Within ML-r2SCAN meta-GGA, Mn4Al3Sn (space group P4/nmm) is found to have a unscreened plasma energy of free electrons of 3.57 eV. hexagonal Ta4AgC3 (space group P63/mmc) was studied in ML-r2SCAN meta-GGA, where its unscreened plasma energy of free electrons equals 3.47 eV. tetragonal BaRhZnGa2 (space group P4/mmm) was studied in ML-r2SCAN meta-GGA, where its unscreened plasma energy of free electrons equals 3.06 eV. Within ML-r2SCAN meta-GGA, Er2Mg3Ti6Pt27Au6 (space group F-43m) is found to have a unscreened plasma energy of free electrons of 2.62 eV. Within ML-r2SCAN meta-GGA, La3Ba3Ga2 (space group Cmcm) is found to have a unscreened plasma energy of free electrons of 1.67 eV. ZnZr6N (space group P-1) was studied in ML-r2SCAN meta-GGA, where its unscreened plasma energy of free electrons equals 2.43 eV. Within ML-r2SCAN meta-GGA, cubic Zn3Ag2 (space group P4132) is found to have a unscreened plasma energy of free electrons of 4.89 eV. Within ML-r2SCAN meta-GGA, tetragonal Hf2Au3In (space group P4/mmm) is found to have a unscreened plasma energy of free electrons of 5.20 eV. Within ML-r2SCAN meta-GGA, ScMn2B2 (space group I4/mmm) is found to have a unscreened plasma energy of free electrons of 3.70 eV. Within ML-r2SCAN meta-GGA, tetragonal YV2Nb (space group P4/mmm) is found to have a unscreened plasma energy of free electrons of 3.13 eV. tetragonal Zr10ScHg3Ir2 (space group P4/mmm) was studied in ML-r2SCAN meta-GGA, where its unscreened plasma energy of free electrons equals 2.79 eV. trigonal Cu7Ni2Te12 (space group P-31m) was studied in ML-r²SCAN+rVV10, where its unscreened plasma energy of free electrons equals 3.99 eV. hexagonal CeAlSn (space group P-6m2) was studied in ML-r2SCAN meta-GGA, where its unscreened plasma energy of free electrons equals 1.63 eV. Within ML-r2SCAN meta-GGA, orthorhombic Sc6MgS4 (space group Cmcm) is found to have a unscreened plasma energy of free electrons of 2.36 eV. monoclinic Sc6Sb2TeS3 (space group C2/m) was studied in ML-r2SCAN meta-GGA, where its unscreened plasma energy of free electrons equals 2.82 eV. Within ML-r2SCAN meta-GGA, orthorhombic Sc3LaC (space group Imma) is found to have a unscreened plasma energy of free electrons of 2.01 eV.